# A fitted model's guesses

formula & symmetry & case & functional & surface formation energy [J/m^2] \\
\hline
Be$_{3}$Ca$_{4}$C$_{4}$N$_{10}$ (001) & P$\bar{1}$, no. 2 & - & ML-r²SCAN & 0.72 \\
SnLi$_{4}$Gd (211) & F$\bar{4}$3m, no. 216 & - & ML-r²SCAN & 0.76 \\
Hf3W3N & Fd-3m & (311) surface & ML-r²SCAN & 2.78 \\
YN (210) & P4/nmm, no. 129 & - & ML-r2SCAN+rVV10 & 1.46 \\
CoTa$_{3}$GeO$_{12}$ (121) & P2/c, no. 13 & - & ML-GGA-PBEsol & 0.89 \\
NiNbFr$_{2}$S$_{4}$ (011) & Fddd, no. 70 & - & ML-r2SCAN+rVV10 & 0.22 \\
RbMg4P3 & R-3m & (10-17) surface & ML-r2SCAN+rVV10 & 0.63 \\
Ti$_{8}$CN$_{3}$ (010) & Cmmm, no. 65 & - & ML-r2SCAN+rVV10 & 2.75 \\
Pt$_{2}$Pd$_{4}$Bi$_{8}$Ga$_{5}$Sr$_{3}$ (10$\bar{1}$0) & P$\bar{3}$, no. 147 & - & ML-r²SCAN & 0.61 \\
ScCuO$_{2}$ (01$\bar{1}$2) & R$\bar{3}$m, no. 166 & - & ML-r²SCAN & 0.83 \\
TiTaYO6 & Pna21 & (310) surface & ML-r²SCAN & 1.31 \\
BiI2Cl & C2/m & (20-1) surface & ML-r2SCAN+rVV10 & 0.11 \\
Ag$_{4}$Cd$_{9}$Li$_{3}$Se$_{3}$O (101) & Pmmm, no. 47 & - & ML-r²SCAN & 0.52 \\
Sn$_{4}$HfMg$_{3}$I$_{18}$ (11$\bar{2}$6) & P3, no. 143 & - & ML-r²SCAN & 0.07 \\
CaAu3Ga4 & P4/mmm & (101) surface & ML-r²SCAN & 0.87 \\
La$_{6}$CW$_{2}$O$_{13}$Cl$_{5}$ (100) & P$\bar{1}$, no. 2 & - & ML-r2SCAN+rVV10 & 0.73 \\
PbSr$_{2}$O$_{4}$ (010) & Cmmm, no. 65 & - & ML-r²SCAN & 0.65 \\
BeHfO3 & Pnma & (101) surface & ML-r²SCAN & 1.22 \\
Ir$_{5}$Ca (20$\bar{2}$1) & P6/mmm, no. 191 & - & ML-r²SCAN & 2.05 \\
Sc2SnSe & R-3m & (0001) surface & ML-r2SCAN+rVV10 & 1.12 \\
RuMnTa$_{2}$ (221) & Fm$\bar{3}$m, no. 225 & - & ML-r²SCAN & 2.80 \\
Ga5GeSb3Te & P1 & (2-10) surface & ML-r2SCAN+rVV10 & 0.70 \\
Al$_{2}$WO$_{6}$Se (012) & Pnma, no. 62 & - & ML-r²SCAN & 0.82 \\
Cu1 Ho2 K1 O4 & #164 & (10-11) surface & ML-r²SCAN & 0.96 \\